Estimates, from a fitted model

For each compound: ML-estimated band gap [eV]; ML-estimated formation enthalpy [eV/atom]
tetragonal Ba₀.₈₇Sr₀.₁₃HBr [P4/nmm], 4.4 -1.70
BaAg₂SnTe₄, 0.9 -0.64
Sm4O3P2, 1.2 -2.91
NaTa3(SeO6)2, 4.1 -2.27
Bi1.8Sb0.2YO4Cl, 2.4 -2.18
Y₂NbTlO₆, 3.3 -3.12
NaBi(Se₂O₅)₂, 3.6 -1.09
Sn₀.₈Ge₀.₂Se, 0.9 -0.41
Fe₃Bi₃SO₁₂, 2.3 -1.54
Zn₀.₂Fe₀.₈I₂O₆, 2.2 -0.69
Fe(NCO)₂, 3.4 -0.57
In₆Br₈O₄₉, 3.5 -0.18
Rb₀.₂₁Cs₀.₇₉PSe₂, 2.0 -0.72
InCl3 [R-3], 5.0 -1.40
I3N, 1.6 0.35
Ga₀.₂In₀.₈P, 1.6 -0.38
CsLiAs₂O₆, 5.0 -1.81
Al₀.₂In₀.₈N, 1.6 -0.38
orthorhombic NaSc₀.₂Ga₀.₈Se₂O₆ [Pnma], 5.2 -1.57
cubic Gd₁.₈₄As₀.₁₆Pt₂O₇ [Fd3̄m], 2.1 -2.10
monoclinic Na₂Zn(SiSe₃)₂ [Cc], 3.0 -0.89
CeYV2O8, 2.3 -3.17
BaSi₂SnO₇, 5.5 -2.93
Cs2NaBiI5.4Br0.6 [Fm-3m], 1.9 -1.18
Li₂MgSnS₄, 3.2 -1.22
tetragonal Al₂.₉₉As₂Ga₀.₀₁AgSe₂ [P4̄m2], 2.1 -0.67
O₅S₁₁Sr₆V₄, 1.5 -2.04
Sb₂Se₁.₆S₁.₄, 1.3 -0.27
CuIn0.36Ga0.64S2, 2.0 -0.69
Cd0.05Ga0.9Sb0.95Te0.1, 0.73 -0.22
InAs₀.₁₈Sb₀.₈₂, 0.12 -0.17
In0.77Ni0.23TaO4, 4.1 -2.59